Estimates, from a fitted model

Columns: ML-estimated electron effective mass [m_e]; ML-estimated hardness H [GPa]
CaGaInMn2P4: 0.67 4.67
Rb4MgAs2: 0.227 1.00
Si4O3: 0.72 11.3
In5CuO8: 0.251 8.2
Sr2Sb3Sn4As4In3: 0.115 2.43
AgH: 0.496 1.14
Rb2PdBr4 (rubidium tetrabromopalladate(II)): 0.94 0.63
Sr0.1Pb0.9Se: 0.067 0.60